Surrogate-model predictions

CuPd (110)–LiCl (110) (rock salt structure) interface / surrogate r²SCAN+rVV10 (remark: this method failed a lab check: a work of adhesion's change between two substrates) / W_sep: 0.67 J/m^2
I4/mmm Gd2BiO2(101) on Pnma Ni2Si(100) / surrogate r²SCAN+rVV10 / W_sep: 1.93 J/m^2